To the reader: each result here is what a machine-learned model estimates the named functional would give, not a calculation or measurement. Some random noise has been added.

In the estimated HSE06 description of the defect in Si made by adding an extra Cr atom between lattice sites to a vacancy with three Al on neighbouring lattice sites (remark: all defects neutral), the incremental interstitial binding energy is 1.86 eV.
Note on the vacancy-centred Al2Si2V cluster in Ge (Fd-3m) (remark: all defects neutral): total cluster binding energy with estimated HSE06 is 1.0 eV.
Estimated HSE06 predicts the pair binding strength (energy by which the neutral pair lies below its separate neutral constituents) for Cu at a site normally held by Si paired with one Sc atom in an interstitial position at nearest-neighbour distance in SiGe to be 2.39 eV.
In the estimated HSE06 description of Mn occupying one Si site directly beside Se on the Ge sublattice in SiGe, ordered as zinc blende (the real alloy is random), the binding energy (separated minus paired, all defects neutral) is 2.51 eV.
The value we adopt for the estimated HSE06 pair stabilization energy (energy saved by combining two neutral defects into a neutral complex) of the Ga_Si substitutional defect adjacent to W at an interstitial site in silicon is 1.69 eV.
Our estimated HSE06 estimate of the pair binding energy for the C_i defect adjacent to substitutional Fe on the Ge site in germanium (remark: all defects neutral) is 2.2 eV.
Evaluating the cluster binding energy (isolated neutral vacancy and dopants minus the neutral cluster) for a monovacancy with two As and two Be substituted in its first shell in Ge with estimated HSE06 gives about 4.47 eV.
If estimated HSE06 is used for B on the Si sublattice and Pt at an interstitial site on neighbouring sites in SiGe, ordered as zinc blende (the real alloy is random), the resulting defect-pair binding energy (all species neutral, positive for attraction) is 1.0 eV.
Our estimated HSE06 estimate of the pair binding energy for substitutional Nb next to substitutional C in silicon (remark: all defects neutral) is about 1.17 eV.
